Estimated by a model fitted to DFT

Calculations on InSb(110) [F-43m] with a Nb$_6$C$_5$(110) [C2/m] overlayer with estimated r2SCAN+rVV10 (remark: this method failed a lab check: work of separation) yield a work of separation of 1.78 J/m². With estimated r2SCAN+rVV10, we obtain for Ti$_2$GaN(0001) [P6$_3$/mmc] with a VH$_2$(111) [Fm-3m] overlayer a work of separation of 4.59 J/m². Calculations on P63/mmc Ti3Al(0001) on Fm-3m Rh(111) with estimated r2SCAN+rVV10 yield a work of separation of 5.89 J/m². With estimated r2SCAN+rVV10, we obtain for CuAlO$_2$(01-12) [R-3m] with a NbN(10-10) [P-6m2] overlayer (remark: this method failed a lab check: work of separation) a work of separation of 1.96 J/m². Calculations on Ti$_2$AlN(0001) [P6$_3$/mmc] with a MgAu(111) [Pm-3m] overlayer with estimated r2SCAN+rVV10 yield a work of separation of 3.24 J/m². With estimated r2SCAN+rVV10, we obtain for P63/mmc Be(10-10) on R-3m PdCoO2(01-15) a work of separation of 4.25 J/m². Calculations on P63/mmc Nb2AlC(10-10) on R-3m Bi(01-12) with estimated r2SCAN+rVV10 yield a work of separation of 1.6 J/m². Calculations on CaF$_2$(111) [Fm-3m] with a Ti$_5$Al$_2$C$_3$(0001) [R-3m] overlayer with estimated r2SCAN+rVV10 (remark: this method failed a lab check: work of separation) yield a work of separation of 0.84 J/m². Calculations on Fe(100) [Im-3m] with a Pd(100) [Fm-3m] overlayer with estimated r2SCAN+rVV10 yield a work of separation of 4.88 J/m². Calculations on CsPbF$_3$(110) [Pm-3m] with a NaHoS$_2$(0001) [R-3m] overlayer with estimated r2SCAN+rVV10 yield a work of separation of 0.42 J/m². Calculations on LuS(100) [Fm-3m] with a ZrTe$_5$(010) [Cmcm] overlayer with estimated r2SCAN+rVV10 yield a work of separation of 0.74 J/m². Calculations on HoN(100) [Fm-3m] with a W(110) [Im-3m] overlayer with estimated r2SCAN+rVV10 (remark: this method failed a lab check: work of separation) yield a work of separation of 2.59 J/m².